Neural-network predictions (not calculations).

ML-r2SCAN run on WInPt2 [Pmmm, No. 47] finished: formation energy with spin-orbit coupling = -0.26 eV/atom
ML-r2SCAN run on Nd7Bi3 [Pm, No. 6] finished: states at the Fermi level = 0.76 per eV per atom